Formula	Space group	Method	Result
Cr3O6P	R32, no. 155	ML-r2SCAN+U+rVV10	magnetisation 0.003 T
Cl8Fe2FrTl	Imm2, no. 44	ML-r2SCAN+U+rVV10 shifted to the HSE06 gap	Abbe number 14.6